Estimated by a model fitted to DFT

At the ML-r2SCAN+rVV10 level, I-4 Zr3Te (100)/P-6m2 MoC (11-20) shows a W_sep of 4.11 J m⁻².

At the ML-r2SCAN+rVV10 level, Pm-3m NiAl (110)/Cmcm YGe3 (010) shows a W_sep of 2.68 J m⁻².

According to ML-r2SCAN+rVV10, Pm-3m Ba3SnO (110)/P6_3/mmc Zr (0001) has a W_sep of 1.28 J m⁻².

At the ML-r2SCAN+rVV10 level, Pm-3m YbPd (110)/I-42m Zr3GeO8 (001) (remark: this method failed a lab check: work of separation) shows a W_sep of 2.09 J m⁻².

At the ML-r2SCAN+rVV10 level, P4_2/mnm ZnF2 (101)/Pnma YCrO3 (001) shows a W_sep of 1.47 J m⁻².

According to ML-r2SCAN+rVV10, Pm-3m RuAl (100)/Pnma YCuS2 (100) (remark: this method failed a lab check: work of separation) has a W_sep of 2.59 J m⁻².

At the ML-r2SCAN+rVV10 level, Fm-3m PbS (111)/P2_1/m V2O5 (001) shows a W_sep of 0.46 J m⁻².

According to ML-r2SCAN+rVV10, Ce (111) deposited on W2C (111) (remark: this method has passed no lab check, and failed one on pairs that react) has a W_sep of 3.69 J m⁻².

At the ML-r2SCAN+rVV10 level, I4/mmm Hf3Te2 (001)/P4/mbm RbAlF4 (001) (remark: this method failed a lab check: work of separation) shows a W_sep of 0.11 J m⁻².

At the ML-r2SCAN+rVV10 level, P6_3/mmc Os (10-10)/P6/mmm FeSn (0001) shows a W_sep of 5.06 J m⁻².

According to ML-r2SCAN+rVV10, Fm-3m SrS (100)/Pbcn Rh2S3 (100) has a W_sep of 1.14 J m⁻².

At the ML-r2SCAN+rVV10 level, P63/mmc AuSn(0001) on Pnma PtGe(001) shows a W_sep of 1.81 J m⁻².

At the ML-r2SCAN+rVV10 level, P6_3/mmc Tm (0001)/Pm-3n Nb3Te (110) shows a W_sep of 3.3 J m⁻².

At the ML-r2SCAN+rVV10 level, I4/mmm TiAl3 (001)/P6_3/mmc Nd (0001) shows a W_sep of 2.62 J m⁻².

At the ML-r2SCAN+rVV10 level, P6_3/mcm Zr5Si3 (10-10)/Pm-3m CoGa (110) shows a W_sep of 3.74 J m⁻².

According to ML-r2SCAN+rVV10, P4/mmm BaNb4O6 (001)/P-3m1 CaMg2N2 (0001) (remark: this method failed a lab check: work of separation) has a W_sep of 1.68 J m⁻².

At the ML-r2SCAN+rVV10 level, Pnma MoGe2 (001)/Cmmm Nb5B6 (010) shows a W_sep of 4.47 J m⁻².

According to ML-r2SCAN+rVV10, I4/mcm Mo5Si3 (110)/Im-3m Mo (100) has a W_sep of 4.88 J m⁻².

According to ML-r2SCAN+rVV10, Pbam Y4C5 (100)/Pm-3m TiIr3 (100) has a W_sep of 2.94 J m⁻².

At the ML-r2SCAN+rVV10 level, Fm-3m Xe (110)/P2_1/c HfO2 (11-1) shows a W_sep of 0.22 J m⁻².

According to ML-r2SCAN+rVV10, Fd-3m PrPt2 (111)/C2/c Pd5B2 (100) has a W_sep of 3.36 J m⁻².

At the ML-r2SCAN+rVV10 level, P-3m1 Hf2N2S (0001)/P4_2/mnm GeO2 (100) shows a W_sep of 0.46 J m⁻².

According to ML-r2SCAN+rVV10, P4/nmm ZrSiS (001)/P4_2/nmc HgI2 (001) (remark: this method failed a lab check: work of separation) has a W_sep of 0.24 J m⁻².

According to ML-r2SCAN+rVV10, P-4m2 AlInAs2 (100) [zincblende (110)]/R-3m Ba3Nb2O8 (01-12) has a W_sep of 1.43 J m⁻².

At the ML-r2SCAN+rVV10 level, Cmc2_1 BaZnF4 (010)/Fm-3m LiI (110) shows a W_sep of 0.64 J m⁻².

According to ML-r2SCAN+rVV10, P4/mmm TiAlN2 (001) [rock salt (100)]/Cmcm ZrSi2 (001) has a W_sep of 2.28 J m⁻².

According to ML-r2SCAN+rVV10, Fm-3m HfN(100) on R-3m AgInO2(11-20) (remark: this method failed a lab check: work of separation) has a W_sep of 2.67 J m⁻².

According to ML-r2SCAN+rVV10, Au (111) deposited on B-terminated ScB2 (0001) (remark: this method has passed no lab check, and failed one on pairs that react) has a W_sep of 2.66 J m⁻².

According to ML-r2SCAN+rVV10, P6_3/mmc ZrNi3 (0001)/Pm-3m PrHg (111) has a W_sep of 2.84 J m⁻².

According to ML-r2SCAN+rVV10, Fddd TiGe2 (010)/Cmcm YSi (001) has a W_sep of 1.92 J m⁻².

According to ML-r2SCAN+rVV10, P21/c LaTaO4(001) on F-43m GaN(110) has a W_sep of 1.39 J m⁻².

According to ML-r2SCAN+rVV10, I4/mmm TaNi2 (001)/P6_3/mcm Ti5Si3 (10-10) has a W_sep of 4.68 J m⁻².